Estimates from a network trained on simulations for possibly hypothetical materials.

Calculations on amorphous Sb36Se41S23 (at.%) with an ML model of a learned potential yield a density ρ of 4.78 g/cc.